Estimates, from a fitted model

Columns: ML-estimated highest phonon frequency [wavenumbers]; ML-estimated formation enthalpy [eV/atom]
CaNaAs 224, -1.02
boron monoxide (No. 14) 1586, -2.09
Li₂NiMo₂O₈ 920, -2.03
TlNi₂SbTe₆ 226, -0.18
CaGe2O8 996, -1.55
ScGdSi₃O₉ 1092, -3.47
BaCl₁.₉H₀.₁ 319, -2.87
Ge₀.₉₇Ga₀.₀₃O₁.₉₈₄H₀.₀₁₉ 1037, -1.94
Yb₆Cl₄O₂ (No. 14) 310, -2.51
Rb₂TcBr₂.₈Cl₃.₂ 329, -1.46
RhPS₄ 611, -0.43
Ho0.5Sm0.5AsO4 893, -2.68
Cs₂NaBaB₆N₆ 1772, -1.06
BaRb₂P₂O₇ 1107, -2.83
SrReClO4 943, -2.24
FeYCaO₄ 680, -2.99
SiMg₂S₄ (No. 62) 559, -1.38
Y₀.₈₈Ho₀.₁₂PO₄ 1066, -3.41
CaNaCO₃F (No. 187) 1505, -2.63
EuNi6P3H6O18 2293, -1.85
Cr₂Ca₂O₂Te₃ 538, -1.68
ZnCr₂Se₀.₂O₃.₈ 666, -2.22
SnSi0.15Ge0.85 340, 0.01
Na2.97Li0.03ClO 399, -1.74